Machine-learning estimates, not calculations

According to ML-estimated r2SCAN+rVV10, the platinum manganese (101)/lead bromide (001) interface (remark: this method failed a lab check: work of separation) has a work of separation per unit area of 0.75 J/m2. At the ML-estimated r2SCAN+rVV10 level, the rhodium(111)/Ti2GaC(0001) interface shows a work of separation per unit area of 6.06 J/m2. According to ML-estimated r2SCAN+rVV10, the NbAu2(11-20)/iridium(110) interface has a work of separation per unit area of 4.66 J/m2. According to ML-estimated r2SCAN+rVV10, the rubidium bromide (100)/boron arsenide (100) interface has a work of separation per unit area of 0.4 J/m2. According to ML-estimated r2SCAN+rVV10, the lanthanum oxychloride (001)/ruthenium diselenide (100) interface has a work of separation per unit area of 1.01 J/m2. According to ML-estimated r2SCAN+rVV10, the sodium tantalate (010)–CuZn(110) interface (remark: this method failed a lab check: a work of adhesion's change between two substrates) has an interface separation energy of 0.62 J/m2. According to ML-estimated r2SCAN+rVV10, Pnma Cr3C(010) on P6/mmm TiB2(0001) has a work of separation per unit area of 6.82 J/m2. According to ML-estimated r2SCAN+rVV10, the bismuth oxide (010)–CuZn(110) interface (remark: this method failed a lab check: a work of adhesion's change between two substrates) has an interface separation energy of 0.63 J/m2.